Predictions of a model fitted to DFT for known or invented materials

[ML-r2SCAN+U] SrFeCr2O8 (C2/m) (remark: without LO-TO splitting): highest optical phonon frequency at Γ = 953 cm^-1
[ML-r2SCAN+rVV10] In7Ir9S24 (C2/m) (remark: without LO-TO splitting): highest optical phonon frequency at Γ = 409 cm^-1
[ML-r2SCAN+rVV10] CaYAgTe3 (Cmcm) (remark: without LO-TO splitting): highest optical phonon frequency at Γ = 177 cm^-1
[ML-PBE0] B2BiLuO7Sr (Cmcm) (remark: without LO-TO splitting): highest optical phonon frequency at Γ = 1289 cm^-1
[ML-r2SCAN+U] Cu2NiBaO4 (Cmc21) (remark: without LO-TO splitting): highest optical phonon frequency at Γ = 638 cm^-1
[ML-r2SCAN+U] Ba3Cr2CuO9 (C2) (remark: without LO-TO splitting): highest optical phonon frequency at Γ = 801 cm^-1
[ML-DFT (r2SCAN)] Rh2S6SiZn (R-3m) (remark: without LO-TO splitting): highest optical phonon frequency at Γ = 455 cm^-1
[ML-DFT (r2SCAN)] O8PSiYZr (I-4m2) (remark: without LO-TO splitting): highest optical phonon frequency at Γ = 1070 cm^-1
[ML-r2SCAN+U] CrO4Zn (I-4) (remark: without LO-TO splitting): highest optical phonon frequency at Γ = 1002 cm^-1
[ML-DFT (r2SCAN)] Ca3O5Si (I4cm) (remark: without LO-TO splitting): highest optical phonon frequency at Γ = 981 cm^-1
[ML-hybrid DFT (HSE06)] Ca2O8P2Zn (R-3m) (remark: without LO-TO splitting): highest optical phonon frequency at Γ = 1126 cm^-1
[ML-DFT (r2SCAN)] Cu2MnTe2 (F-43m) (remark: without LO-TO splitting): highest optical phonon frequency at Γ = 185 cm^-1
[ML-r2SCAN+U] Fe3H6KO14S2 (P-1) (remark: without LO-TO splitting): highest optical phonon frequency at Γ = 3747 cm^-1
[ML-r2SCAN+U] Li3Nb7O19 (P6_3/m) (remark: without LO-TO splitting): highest optical phonon frequency at Γ = 956 cm^-1
[ML-r2SCANh] Mn3Cd9InTe13 (Pmm2) (remark: without LO-TO splitting): highest optical phonon frequency at Γ = 194 cm^-1
[ML-DFT (r2SCAN)] Heusler AlNi2Zr (remark: without LO-TO splitting): highest optical phonon frequency at Γ = 285 cm^-1
[ML-r2SCAN+rVV10] AlGaP2S8 (P222) (remark: without LO-TO splitting): highest optical phonon frequency at Γ = 603 cm^-1
[ML-DFT (r2SCAN)] CaO6Sc2Si (R3) (remark: without LO-TO splitting): highest optical phonon frequency at Γ = 735 cm^-1
[ML-r2SCAN+rVV10] N3O10RbSn (P2_1) (remark: without LO-TO splitting): highest optical phonon frequency at Γ = 1566 cm^-1
[ML-DFT (r2SCAN)] SnSbO3 (C2) (remark: without LO-TO splitting): highest optical phonon frequency at Γ = 721 cm^-1
[ML-DFT (r2SCAN)] N12Nb2Ti9Zr (Cmmm) (remark: without LO-TO splitting): highest optical phonon frequency at Γ = 626 cm^-1
[ML-r2SCAN+U] B4CaO12Ta3 (C2) (remark: without LO-TO splitting): highest optical phonon frequency at Γ = 1361 cm^-1
[ML-r2SCAN+rVV10] Li2SrCr2Se5 (P3) (remark: without LO-TO splitting): highest optical phonon frequency at Γ = 367 cm^-1
[ML-DFT (r2SCAN)] Nd2O5Th (C2/c) (remark: without LO-TO splitting): highest optical phonon frequency at Γ = 636 cm^-1
[ML-r2SCAN+rVV10] RbSe2Sm (R-3m) (remark: without LO-TO splitting): highest optical phonon frequency at Γ = 177 cm^-1
[ML-DFT (r2SCAN)] ordered Ge0.75Sn0.25 (Pm-3m) (remark: without LO-TO splitting): highest optical phonon frequency at Γ = 187 cm^-1
[ML-r2SCAN+U] Br2Ca5Cr3Mg5O24P3 (P-1) (remark: without LO-TO splitting): highest optical phonon frequency at Γ = 1049 cm^-1
[ML-DFT (r2SCAN)] Ca2GaN3Sr (P2_1/c) (remark: without LO-TO splitting): highest optical phonon frequency at Γ = 633 cm^-1
[ML-r2SCAN+rVV10] Hg4SrTeSe4 (I-4m2) (remark: without LO-TO splitting): highest optical phonon frequency at Γ = 182 cm^-1
[ML-DFT (r2SCAN)] NaRa4Be2Zr2B6O18Cl3 (P42nm) (remark: without LO-TO splitting): highest optical phonon frequency at Γ = 1407 cm^-1
[ML-r2SCAN+rVV10] Cl4Ge (I-43m) (remark: without LO-TO splitting): highest optical phonon frequency at Γ = 427 cm^-1
[ML-hybrid DFT (HSE06)] AlAsO4 (P-6) (remark: without LO-TO splitting): highest optical phonon frequency at Γ = 1049 cm^-1